crystal	symmetry	theory	estimated band gap [eV]
Pt4Cu2Co4AlTa	I4/m	ML-DFT-r2SCAN	0.00